compound; method; remark; electron injection barrier [eV]
Fm-3m TaC(100) on I4mm BaSrTi2O6(100) [perovskite (110)]; ML-r2SCAN+rVV10 with HSE06 band edges; this method failed a lab check; 0.10
YZn (110) (Pm-3m)/KSmS2 (0001) (R-3m); ML-r2SCAN+rVV10 with HSE06 band edges; "this method failed a lab check; 4f levels left out"; 2.55
chromium monoboride (111) (Cmcm)/RbErO2 (10-14) (R-3m); ML-r2SCAN+rVV10 with HSE06 band edges; "this method failed a lab check; 4f levels left out"; 2.14
niobium arsenide (001) (I4_1md)/strontium magnesium fluoride (010) (Cmc2_1); ML-r2SCAN+rVV10 with HSE06 band edges; this method failed a lab check; 1.67
Ccce AuSn4(110) on Fm-3m ZrO2(111); ML-r2SCAN+rVV10 with HSE06 band edges; this method failed a lab check; 1.09
niobium gallium carbide (0001) (P6_3/mmc)/SrMg2As2 (0001) (P-3m1), coincidence cell 2; ML-r2SCAN+rVV10 with HSE06 band edges; this method failed a lab check; 0.21
Pt2Ge3 (100) (Pnma)/titanium dioxide (100) (P4_2/mnm); ML-r2SCAN+rVV10 with HSE06 band edges; this method failed a lab check; 0.44
SrTl (110) (Pm-3m)/silver zinc tin sulfide (103) (I-42m); ML-r2SCAN+rVV10 with HSE06 band edges; this method failed a lab check; 0.22
Sc3InN (100) (Pm-3m)/lithium oxide (111) (Fm-3m); ML-r2SCAN+rVV10 with HSE06 band edges; this method failed a lab check; 2.59
holmium monotelluride (100) (Fm-3m)/Ba5Ta4O15 (0001) (P-3m1); ML-r2SCAN+rVV10 with HSE06 band edges; "this method failed a lab check; 4f levels left out"; 0.39
LaZn (100) (Pm-3m)/praseodymium oxytelluride (103) (I4/mmm); ML-r2SCAN+rVV10 with HSE06 band edges; "this method failed a lab check; 4f levels left out"; 0.59
titanium aluminide (001) (P4/mmm)/barium zirconate (100) (Pm-3m); ML-r2SCAN+rVV10 with HSE06 band edges; this method failed a lab check; 0.58
titanium trialuminide (101) (I4/mmm)/silver indium sulfide (101) (I-42d); ML-r2SCAN+rVV10 with HSE06 band edges; this method failed a lab check; 0.06
PtSb (10-10) (P6_3/mmc)/NdRhO3 (100) (Pnma); ML-r2SCAN+rVV10 with HSE06 band edges; "this method failed a lab check; 4f levels left out"; 1.03
BaPd (010) (Cmcm)/indium arsenide (110) (F-43m); ML-r2SCAN+rVV10 with HSE06 band edges; this method failed a lab check; -0.33
tungsten carbide (10-11) (P-6m2)/boron nitride (110) (F-43m); ML-r2SCAN+rVV10 with HSE06 band edges; this method failed a lab check; 3.12
Ti2AlN (0001) (P6_3/mmc)/copper gallium oxide (01-12) (R-3m); ML-r2SCAN+rVV10 with HSE06 band edges; this method failed a lab check; 0.67
tantalum arsenide (001) (I4_1md)/AgLaOS (001) (P4/nmm); ML-r2SCAN+rVV10 with HSE06 band edges; this method failed a lab check; 0.60
P21/m ZrTe3(001) on Fd-3m Co3O4(100); ML-r2SCAN+rVV10 with HSE06 band edges; this method failed a lab check; 1.10
copper (111) (Fm-3m)/BaAgP (10-10) (P6_3/mmc); ML-r2SCAN+rVV10 with HSE06 band edges; this method failed a lab check; 0.67
TiAlN2 (001) (P4/mmm) [rock salt (100)]/strontium dialuminate (100) (C2/c); ML-r2SCAN+rVV10 with HSE06 band edges; this method failed a lab check; 0.50
Pnnm CuSe2(010) on I-42m NiSi3P4(101); ML-r2SCAN+rVV10 with HSE06 band edges; this method failed a lab check; 0.54
osmium (0001) (P6_3/mmc)/bismuth telluride (0001) (R-3m), coincidence cell 2; ML-r2SCAN+rVV10 with HSE06 band edges; this method failed a lab check; -0.74
iridium oxide (101) (P4_2/mnm)/rubidium chloride (110) (Fm-3m), coincidence cell 3; ML-r2SCAN+rVV10 with HSE06 band edges; this method failed a lab check; 2.58
niobium digermanide (10-10) (P6_222)/strontium titanate (100) (Pm-3m); ML-r2SCAN+rVV10 with HSE06 band edges; this method failed a lab check; 0.25
iron (111) (Im-3m)/RbYS2 (10-14) (R-3m); ML-r2SCAN+rVV10 with HSE06 band edges; this method failed a lab check; 0.61
Ni3Ge (110) (Pm-3m)/potassium selenide (111) (Fm-3m); ML-r2SCAN+rVV10 with HSE06 band edges; this method failed a lab check; 0.34
Pm-3m Sc3InN(110) on P21 HfZrO4(001) [ferroelectric hafnia (100)]; ML-r2SCAN+rVV10 with HSE06 band edges; this method failed a lab check; 1.00
ruthenium diboride (001) (Pmmn)/zinc gallium selenide (100) (I-4); ML-r2SCAN+rVV10 with HSE06 band edges; this method failed a lab check; 1.20
dinickel germanide (001) (Pnma)/gallium phosphate (10-10) (P3_121); ML-r2SCAN+rVV10 with HSE06 band edges; this method failed a lab check; 0.90
Mo2GaC (0001) (P6_3/mmc)/ErNiSb (110) (F-43m); ML-r2SCAN+rVV10 with HSE06 band edges; "this method failed a lab check; 4f levels left out"; 0.09
ScPt3 (110) (Pm-3m)/lutetium stannate (110) (Fd-3m); ML-r2SCAN+rVV10 with HSE06 band edges; this method failed a lab check; 1.22